Predictions of a model fitted to DFT for known or invented materials

When Pt3Al/amorphous ZrO2 is calculated with ML-DFT (r2SCAN) (remark: a learned potential made the glass), the work per unit area to separate the interface without relaxation is 1.85 J/m^2.